{"formula": "RuB2 in contact with InAlAs2(110)", "xc": "ML-r²SCAN with HSE06 band edges", "remark": "this method failed a lab check", "φBn [eV]": 0.38}
{"formula": "a-In2O3-BaO (33.3 mol% BaO, balance In2O3)", "xc": "ML-r²SCAN+rVV10", "remark": "a learned potential made the glass", "density (d) [g/cm3]": 6.48}
{"formula": "Fm-3m YP(100) on I-42m Ag2BaGeS4(100)", "xc": "ML-r²SCAN+rVV10 with HSE06 band edges", "remark": "this method failed a lab check", "φBn [eV]": 0.91}
{"formula": "monolayer GaS on Ru(0001)", "xc": "ML-r²SCAN+rVV10 with HSE06 band edges", "remark": "this method failed a lab check", "φBn [eV]": 0.82}